Estimated by a model fitted to DFT

Cd(0001)/CoGe2(111) interface | estimated r²SCAN+rVV10 | work of separation: 1.22 J/m²
Li(111)/Ir(111) interface | estimated r²SCAN+rVV10 | work of separation: 3.26 J/m²
P-3m1 Sb2Te(0001) on Pnma NiSi(111) | estimated r²SCAN+rVV10 | work of separation: 1.46 J/m²
Co2FeAl(110)/Pt(100) interface | estimated r²SCAN+rVV10 | work of separation: 4.83 J/m²
Tc(10-10)/Ba2Nb5O9(001) interface | estimated r²SCAN+rVV10 | work of separation: 2.23 J/m²
HfGe2(010)/NaH(100) interface | estimated r²SCAN+rVV10 (remark: this method failed a lab check: work of separation) | work of separation: 0.86 J/m²
TaSi2(0001)/cubic CuI(110) interface | estimated r²SCAN+rVV10 (remark: this method failed a lab check: work of separation) | work of separation: 1.29 J/m²
Zn(0001) on GeO2(101) (rutile structure) | estimated r²SCAN+rVV10 (remark: this method failed a lab check: a work of adhesion's change between two substrates) | work of separation: 1.03 J/m²
TiN(001) in contact with Ti2N(110) | estimated r²SCAN+rVV10 (remark: this method has passed no lab check, and failed one on pairs that react) | work of separation: 2.17 J/m²
Cu2SnTe3(121)/Pd2Si(11-21) interface | estimated r²SCAN+rVV10 | work of separation: 1.39 J/m²
Im-3m Li(110) on P3221 SiO2(10-10) | estimated r²SCAN+rVV10 (remark: this method failed a lab check: work of separation) | work of separation: 3.33 J/m²
ScS(100)/Mn3Ga(001) interface | estimated r²SCAN+rVV10 | work of separation: 2.15 J/m²
Sr(001) on OsO2(101) (rutile structure) | estimated r²SCAN+rVV10 (remark: this method has passed no lab check, and failed one on pairs that react) | work of separation: 2.24 J/m²
Pm-3m NiAl(110) on P-3m1 SrZn2As2(10-11) | estimated r²SCAN+rVV10 (remark: this method failed a lab check: work of separation) | work of separation: 1.06 J/m²
Ni(110)/ZnSb2O6(101) interface | estimated r²SCAN+rVV10 (remark: this method failed a lab check: work of separation) | work of separation: 2.05 J/m²
Pt5Se4(001)/SiC2N4(110) interface | estimated r²SCAN+rVV10 (remark: this method failed a lab check: work of separation) | work of separation: 0.32 J/m²